Estimated by a model fitted to DFT

MgO (Fm-3m), Nb on Mg's site next to interstitial H | ML-HSE06 | association energy (positive means attraction) for (Nb_Mg–Hᵢ)⁴⁺ from Nb_Mg³⁺ + Hᵢ¹⁺: -1.2 eV
ferroelectric orthorhombic hafnia, Si–Y complex (Si_O–Y_Hf) | ML-HSE06 | association energy (positive means attraction) for (Si_O–Y_Hf)³⁻ from Si_O²⁻ + Y_Hf¹⁻: -0.33 eV
hexagonal lanthana, Fe–Sr complex (Fe_La–Sr_La) | estimated HSE06 | association energy (positive means attraction) for neutral defects: 0.71 eV
wurtzite GaN (P63mc), Ca on Ga's site next to Sc on Ga's site | ML-estimated HSE06 | association energy (positive means attraction) for (Ca_Ga–Sc_Ga)¹⁺ from Ca_Ga¹⁺ + Sc_Ga⁰: 0.07 eV
alpha-quartz SiO2 (P3221), Ge on Si's site next to P on Si's site | ML-estimated HSE06 | association energy (positive means attraction) for Fermi level in the middle of the gap: 0.09 eV
diamond (carbon), Al–Co complex (Al_C–Co_C) | estimated HSE06 | association energy (positive means attraction) for (Al_C–Co_C)¹⁻ from Al_C¹⁻ + Co_C⁰: -0.04 eV
molybdenite (molybdenum disulphide) (P6₃/mmc), P–O complex (P_S–Oᵢ) | ML-HSE06 | association energy (positive means attraction) for (P_S–Oᵢ)¹⁺ from P_S¹⁻ + Oᵢ⁰ + 2 h⁺: 0.5 eV
wurtzite aluminum nitride, Ca–Ni complex (Ca_Al–Niᵢ) | ML-predicted HSE06 | association energy (positive means attraction) for Fermi level in the middle of the gap: 0.78 eV
rhombohedral LaAlO3 (R-3c), Y on Al's site next to interstitial Ni | ML-predicted HSE06 | association energy (positive means attraction) for (Y_Al–Niᵢ)³⁺ from Y_Al⁰ + Niᵢ³⁺: 0.22 eV
zinc blende gallium(III) phosphide, Sn–K complex (Sn_Ga–Kᵢ) | ML-estimated HSE06 | association energy (positive means attraction) for (Sn_Ga–Kᵢ)⁰ from Sn_Ga¹⁺ + Kᵢ¹⁺ + 2 e⁻: -0.05 eV
θ-aluminum oxide (C2/m), Si–Sr complex (Si_Al–Sr_Al) | ML-predicted HSE06 | association energy (positive means attraction) for (Si_Al–Sr_Al)²⁺ from Si_Al¹⁺ + Sr_Al¹⁺: -0.06 eV
h-boron nitride (P6₃/mmc), Li–Li complex (Liᵢ–Liᵢ) | ML-predicted HSE06 | association energy (positive means attraction) for neutral defects: 2.64 eV
monoclinic InGaZnO₄ (IGZO) (P2/m), Ba–Mg complex (Ba_Ga–Mg_Zn), ordered alloy structure | ML-HSE06 | association energy (positive means attraction) for neutral defects: 0.09 eV
hexagonal germania, As–Li complex (As_Ge–Li_Ge) | surrogate HSE06 | association energy (positive means attraction) for (As_Ge–Li_Ge)¹⁻ from As_Ge¹⁺ + Li_Ge²⁻: 1.9 eV
tetragonal HfSiO₄ (hafnium orthosilicate) (I4₁/amd), Sr–vacancy complex (Sr_Hf–Va_Si) | estimated HSE06 | association energy (positive means attraction) for (Sr_Hf–Va_Si)⁶⁻ from Sr_Hf²⁻ + Va_Si⁴⁻: -1.78 eV
bixbyite In2O3 (Ia-3), Cl on O's site next to W on In's site | ML-HSE06 | association energy (positive means attraction) for neutral defects: -0.73 eV
monoclinic zirconium dioxide, Be–Be complex (Beᵢ–Beᵢ) | ML-predicted HSE06 | association energy (positive means attraction) for Fermi level at the host's own trapped hole's level: -0.53 eV
CuAu-type In₀.₅Ga₀.₅As, Be–Li complex (Be_Ga–Liᵢ), ordered alloy structure | estimated HSE06 | association energy (positive means attraction) for (Be_Ga–Liᵢ)⁰ from Be_Ga¹⁻ + Liᵢ¹⁺: 0.33 eV
monoclinic gallium(III) oxide, Si–Cu complex (Si_Ga–Cuᵢ) | ML-estimated HSE06 | association energy (positive means attraction) for Fermi level at the conduction band minimum: 0.66 eV
4H-SiC (P63mc), S on Si's site next to interstitial O | estimated HSE06 | association energy (positive means attraction) for (S_Si–Oᵢ)⁰ from S_Si⁰ + Oᵢ⁰: 2.47 eV
fluorite cerium dioxide, Si–vacancy complex (Si_O–Va_O) | surrogate HSE06 | association energy (positive means attraction) for (Si_O–Va_O)²⁻ from Si_O²⁻ + Va_O⁰: 0.61 eV
α-stannous oxide (P4/nmm), vacancy–Cu complex (Va_O–Cuᵢ) | ML-predicted HSE06 | association energy (positive means attraction) for neutral defects: 0.82 eV
wurtzite ZnO (P63mc), Al on Zn's site next to N on O's site | ML-predicted HSE06 | association energy (positive means attraction) for (Al_Zn–N_O)⁰ from Al_Zn¹⁺ + N_O¹⁻: 0.85 eV